# Machine-learning estimates for possibly hypothetical materials (not simulated directly)

Rh2ZnSn4 (R-3m) / ML-r²SCAN / total DOS at the Fermi energy: 0.397 per eV per atom